Approximate values: calculated results with some random noise added.

The approximate hybrid DFT (HSE06) number for the interface segregation energy with respect to a bulk-like site in Si$_{0.5}$Ge$_{0.5}$ of N in place of Ge or Si at the interface of Si0.5Ge0.5 on Si(111) (1.95×10¹⁴ per cm²) (remark: another sort of site lies lower; the alloy is an ordered stand-in) is -0.37 eV.
The entry for beryllium sitting on gallium or indium sites where the In$_{0.5}$Ga$_{0.5}$P layer meets the underlying GaAs(001) (1.56×10¹⁴/cm²) records the approximate DFT (r2SCAN) interface segregation energy with respect to a bulk-like site in In$_{0.5}$Ga$_{0.5}$P as about -0.19 eV.
Note on Si$_{0.5}$Ge$_{0.5}$ on (001) Si with B substitution for either Ge or Si at the interface (0.84×10¹⁴/cm²) (remark: the alloy is an ordered stand-in): interface segregation energy with respect to a bulk-like site in Si$_{0.5}$Ge$_{0.5}$ with approximate DFT (r2SCAN) is about 0.0 eV.
Here the energy change on moving the impurity from bulk silicon to the interface for Si$_{0.75}$Ge$_{0.25}$ on (110) Si with Zn substitution for either Ge or Si at the interface (0.6×10¹⁴/cm²) (remark: the alloy is an ordered stand-in) is given by approximate DFT (r2SCAN) as about -0.19 eV.
Based on approximate DFT (r2SCAN), the interface segregation energy with respect to a bulk-like site in Si$_{0.5}$Ge$_{0.5}$ for Si$_{0.5}$Ge$_{0.5}$ on (110) Si with Zn substitution for either Ge or Si at the interface (1.19×10¹⁴/cm²) (remark: the alloy is an ordered stand-in) is estimated at 0.10 eV.
